Machine-learning estimates, not calculations

According to surrogate r²SCAN+rVV10, P-6m2 ZrTe(10-11) on P4/mbm YB4(100) has a separation work of 2.47 J/m^2.
According to surrogate r²SCAN+rVV10, the orthorhombic Cu2CdSiSe4 (010)/tetragonal SnO2 (110) interface has a separation work of 0.79 J/m^2.
According to surrogate r²SCAN+rVV10, the cubic TiN (100)/tetragonal BPO4 (100) interface (remark: this method failed a lab check: work of separation) has a separation work of 0.6 J/m^2.
According to surrogate r²SCAN+rVV10, the cubic PtAl (110)/hexagonal MoC (10-10) interface has a separation work of 3.21 J/m^2.
According to surrogate r²SCAN+rVV10, the tetragonal V3B2 (100)/tetragonal RuO2 (101) interface has a separation work of 4.67 J/m^2.
At the surrogate r²SCAN+rVV10 level, Cmcm NiB(110) on I4/mmm MoSi2(101) shows a separation work of 3.34 J/m^2.
According to surrogate r²SCAN+rVV10, the hexagonal Mo2GaC (0001)/cubic Nb3Au (100) interface has a separation work of 5.1 J/m^2.
At the surrogate r²SCAN+rVV10 level, the orthorhombic CuSe2 (001)/hexagonal AlTi4N3 (0001) interface shows a separation work of 4.24 J/m^2.
At the surrogate r²SCAN+rVV10 level, the rhombohedral Ni3S2 (10-11)/tetragonal SrGa4 (112) interface shows a separation work of 1.37 J/m^2.
At the surrogate r²SCAN+rVV10 level, the hexagonal SrAg5 (0001)/hexagonal MoSe2 (0001) interface (remark: this method failed a lab check: work of separation) shows a separation work of 0.87 J/m^2.
At the surrogate r²SCAN+rVV10 level, P-3m1 NiTe2(0001) on Immm Nb3B4(001) shows a separation work of 2.61 J/m^2.
At the surrogate r²SCAN+rVV10 level, the cubic Fe (110)/orthorhombic Co2Si (001) interface shows a separation work of 4.24 J/m^2.
According to surrogate r²SCAN+rVV10, the cubic LaRh2 (110)/monoclinic HfSe3 (001) interface (remark: this method failed a lab check: work of separation) has a separation work of 1.96 J/m^2.
At the surrogate r²SCAN+rVV10 level, the rhombohedral Y2C (0001)/orthorhombic PdGe (111) interface shows a separation work of 2.93 J/m^2.
At the surrogate r²SCAN+rVV10 level, the hexagonal LaGa2 (0001)/cubic Cr (111) interface shows a separation work of 4.06 J/m^2.
According to surrogate r²SCAN+rVV10, P-31m Ta2N(0001) on Fm-3m SnTe(100) (remark: this method failed a lab check: work of separation) has a separation work of 2.71 J/m^2.